Estimates for ideal, clean interfaces

When a Mo₅Si₃(100)/Be(101̄0) stack is calculated with ML-estimated r2SCAN+rVV10, the work of separation is 4.05 J/m².